Machine-learning estimates, not calculations

Task: estimate the ML-predicted r²SCAN+rVV10 result for Pm-3m MgPd(100) on Pnnm InS(100) (remark: this method failed a lab check: work of separation).
Answer: W_sep 1.39 J/m2

Q: What does ML-predicted r²SCAN+rVV10 give for AgMg(110) on TaSi2(0001) (C40 structure) (remark: this method has passed no lab check, and failed one on pairs that react)?
A: The W_sep is 2.42 J/m2.

Task: estimate the ML-predicted r²SCAN+rVV10 result for cubic ScPt(110) on rutile-type RuO2(100).
Answer: W_sep 3.34 J/m2

Q: What does ML-predicted r²SCAN+rVV10 give for tetragonal Ti3Ge(101) on cubic HfRu(110)?
A: The W_sep is 3.73 J/m2.

Task: estimate the ML-predicted r²SCAN+rVV10 result for CuAu(101) on VC(110) (rock salt structure) (remark: this method has passed no lab check, and failed one on pairs that react).
Answer: W_sep 3.14 J/m2

Q: What does ML-predicted r²SCAN+rVV10 give for orthorhombic FeAl6(111) on hexagonal La(0001)?
A: The W_sep is 2.44 J/m2.

Q: What does ML-predicted r²SCAN+rVV10 give for antifluorite-type Na2O(111) with a CuPd(110) overlayer (remark: this method failed a lab check: a work of adhesion's change between two substrates)?
A: The W_sep is 0.7 J/m2.

Q: What does ML-predicted r²SCAN+rVV10 give for TiN(001) on Mo2N(101) (anti-anatase structure) (remark: this method has passed no lab check, and failed one on pairs that react)?
A: The W_sep is 2.84 J/m2.